Machine-learning estimates for materials that may not exist (not calculations).

* InGa$_{7}$Sb$_{8}$ (F$\bar{4}$3m, #216), H at an interstitial site: an ML model of the study of a defect (r2SCAN+rVV10, against HSE06's band edges) (remark: further charges may be stable) defect's formation energy in mid-gap, under the growth that favours it 2.0 eV
* K2Pb2Se3 (C2/c), neutral Se vacancy, Se-rich: ML-r2SCAN+rVV10 defect formation energy 2.6 eV
* Y$_{0.5}$Bi$_{0.5}$GaO$_{3}$/K$_{0.5}$Na$_{0.5}$SbO$_{3}$, strained to Ba$_{0.5}$Pb$_{0.5}$TiO$_{3}$ (001): an ML model of a dielectric-dependent hybrid + SOC (remark: this method failed a lab check) electron barrier from the first layer into the second -3.3 eV
* AlGaN (56.25% Al)/In$_{0.125}$Al$_{0.125}$Ga$_{0.75}$N, strained to Al$_{0.625}$Ga$_{0.375}$N (0001): ML-HSE06 + SOC (remark: this method failed a lab check) electron barrier from the first layer into the second -0.9 eV
* MgIr$_{4}$Sn$_{6}$ (I$\bar{4}$2m, #121), (101) slab: ML-DFT (r2SCAN) work function 4.3 eV
* AlSiCaO$_{x}$N$_{y}$ glass (Al:Si:Ca = 47:31:22, O:N = 94:6): ML-r2SCAN+rVV10 (remark: a learned potential made the glass) density 2.8 g/cm³
* KTlSiSe$_{3}$ (C2/m, #12), K/Tl site exchange, charge: 0: ML-DFT (r2SCAN) energy to exchange two nearby atoms 0.2 eV
* TaMo$_{9}$ (P2$_{1}$/m, #11): ML-DFT (r2SCAN) energy of formation -0.1 eV/atom
* Cs$_{2}$SiSb$_{2}$ (Ibam, #72): ML-r2SCANh energy of formation -0.5 eV/atom
* Na2HgSnSe4 (I-4): ML-G0W0 from HSE06 with spin-orbit coupling estimated band gap 2.4 eV
* Si2Ni2Sn (P1): ML-r2SCAN+rVV10 shear modulus 63 GPa
* GeZrNi2Rh2 (P-3m1): ML-DFT (r2SCAN) shear modulus 54 GPa
* Ru(11$\bar{2}$0)/monolayer α-In$_{2}$Se$_{3}$ (tetrahedral In down): ML-r2SCAN+rVV10 unrelaxed work of separation 4.9 J/m²
* CuZn$_{2}$GaTe$_{4}$ (I$\bar{4}$, #82), temperature: 300: ML-r2SCAN+rVV10 mean lattice thermal conductivity with one isotope of each element at 300 K by the Boltzmann equation in r2SCAN 13 W/(m K)
* CdMgS (6.25% Cd)/InGaAs (25% In), strained to GaAs (001): ML-HSE06 + SOC (remark: this method failed a lab check) electron barrier from the first layer into the second -0.7 eV
* Nb8Ag3N4 (R3m): ML-DFT (r2SCAN) bulk modulus 200 GPa
* In$_{2}$SiS$_{5}$ (Pnnm, #58): ML-r2SCAN+rVV10 energy of formation -0.7 eV/atom
* Ia-3 La2O3(110) on Cc BiScO3(010): ML-r2SCAN+rVV10 with HSE06 band edges valence offset (film less substrate) 0.0 eV
* Sr$_{3}$Zn$_{5}$Si$_{8}$Au (Cmmm, #65): ML-DFT (r2SCAN) estimated band gap 0.0 eV
* amorphous SiO$_{2}$/HfO$_{2}$ with a mixed-oxide dipole layer (50% Dy, 50% Y, 3.6×10¹⁴ cations/cm²): ML-DFT (r2SCAN) (remark: a learned potential made the glass; this method failed a lab check; the HfO2 is largely crystalline) threshold shift -0.39 V
* Ir(111) on a SrF$_{2}$(111) substrate: ML-r2SCAN+rVV10 with HSE06 band edges electron barrier 4.3 eV
* CaZr0.25Hf0.75O3/PbHf0.5Ti0.5O3 on SrTiO3(001): an ML model of a dielectric-dependent hybrid + SOC (remark: this method failed a lab check) hole barrier from the first layer into the second -1.4 eV
* BaBCrTiO6 (P3m1): ML-hybrid DFT (HSE06) electronic permittivity 4.3
* Sc$_{6}$FeO$_{12}$ (R$\bar{3}$, #148), (10$\bar{1}$0) slab: ML-DFT (r2SCAN) surface energy 1.0 J/m2